Output of a DFT surrogate for possibly hypothetical materials (not first-principles results).

We ran ML-hybrid DFT (HSE06) on an As-on-Al antisite in Al1 As3 Be1 Si1 (space group C2, no. 5) (remark: further charges may be stable) and found that its (+/0) level relative to the valence band maximum is 0.97 eV. We ran ML-hybrid DFT (HSE06) on Hf at the Cu position in Cd1 Cu2 S1 Sn1 Te3 (space group Cm, no. 8) (remark: further charges may be stable) and found that its (+/0) level relative to the valence band maximum is 0.67 eV. When Si at the Al position in Al1 N1 (space group P4₂/mnm, no. 136) is calculated with ML-r2SCAN with HSE06 band edges (remark: further charges may be stable), the (+/0) level relative to the valence band maximum is 5.06 eV. We ran ML-r2SCAN with HSE06 band edges on N at the O position in Mg3 O4 Zn1 (space group Pmmm, no. 47) (remark: further charges may be stable) and found that its (+/0) level relative to the valence band maximum is 0.92 eV. When F on Se's site in Se (space group P3121) is calculated with ML-r2SCAN+rVV10 with HSE06 band edges (remark: further charges may be stable), the (+/0) level relative to the valence band maximum is 0.27 eV. When Cl at the O position in Cu2 Mg1 O4 (space group I4₁/a, no. 88) is calculated with ML-hybrid DFT (HSE06) (remark: further charges may be stable), the (+/0) level relative to the valence band maximum is 1.67 eV. When Mg on Cu's site in Cu2In2SeS3 (space group C2) is calculated with ML-r2SCAN with HSE06 band edges (remark: further charges may be stable), the (+/0) level relative to the valence band maximum is 1.06 eV. We ran ML-hybrid DFT (HSE06) on Fe at the In position in Cu2 In2 S1 Te3 (space group C2, no. 5) (remark: further charges may be stable) and found that its (+/0) level relative to the valence band maximum is 0.01 eV.